Machine-learning estimates, not calculations

* hexagonal Hf₂S(0001)/hexagonal InN(0001)A interface: ML-predicted r2SCAN+rVV10 (remark: this method failed a lab check: work of separation) ideal work of separation (W_sep) 4.13 J/m^2
* tetragonal SrNb₄O₆(001)/orthorhombic SrHfO₃(010) interface: ML-predicted r2SCAN+rVV10 (remark: this method failed a lab check: work of separation) ideal work of separation (W_sep) 2.93 J/m^2
* η′-Cu₆Sn₅(100)/C15 MgCu₂(110) interface: ML-predicted r2SCAN+rVV10 ideal work of separation (W_sep) 2.45 J/m^2
* face-centered cubic Ni(111)/β-Ta₂N(0001) interface: ML-predicted r2SCAN+rVV10 ideal work of separation (W_sep) 5.55 J/m^2
* P63/mcm Sc5Ge3(10-10) on Pnma CaZrO3(001): ML-predicted r2SCAN+rVV10 (remark: this method failed a lab check: work of separation) ideal work of separation (W_sep) 2.16 J/m^2
* P42/mnm RuO2(110) on Fm-3m CaS(100): ML-predicted r2SCAN+rVV10 (remark: this method failed a lab check: work of separation) ideal work of separation (W_sep) 0.97 J/m^2
* tetragonal PdHg(111)/fcc Cu(110) interface: ML-predicted r2SCAN+rVV10 ideal work of separation (W_sep) 2.81 J/m^2
* Pt(111)/C-terminated tungsten carbide-structured WC(0001) interface: ML-predicted r2SCAN+rVV10 (remark: this method has passed no lab check, and failed one on pairs that react) separation work 4.65 J/m^2
* α-Ti₃SiC₂(0001)/cubic LaB₆(111) interface: ML-predicted r2SCAN+rVV10 ideal work of separation (W_sep) 3.9 J/m^2
* R-3m RbNdSe2(10-14) on I41/amd HfSiO4(101): ML-predicted r2SCAN+rVV10 ideal work of separation (W_sep) 1.07 J/m^2
* hexagonal Mg(101̄0)/orthorhombic IrGe(101) interface: ML-predicted r2SCAN+rVV10 ideal work of separation (W_sep) 2.43 J/m^2
* fcc Pb(111)/orthorhombic Ag₂SO₄(001) interface: ML-predicted r2SCAN+rVV10 (remark: this method failed a lab check: work of separation) ideal work of separation (W_sep) 0.76 J/m^2
* Pnnm Zr2Se(010) on R-3 SbI3(0001): ML-predicted r2SCAN+rVV10 (remark: this method failed a lab check: work of separation) ideal work of separation (W_sep) 1.64 J/m^2
* hexagonal Co(0001)/orthorhombic Ag₂O₃(010) interface: ML-predicted r2SCAN+rVV10 (remark: this method failed a lab check: work of separation) ideal work of separation (W_sep) 5.56 J/m^2
* fluorite-type HgF₂(110)/trigonal Ho₂O₂Se(011̄1) interface: ML-predicted r2SCAN+rVV10 ideal work of separation (W_sep) 1.58 J/m^2
* Ir(111)/Ta-terminated CuAl2-structured Ta₂B(001) interface: ML-predicted r2SCAN+rVV10 (remark: this method has passed no lab check, and failed one on pairs that react) separation work 6.14 J/m^2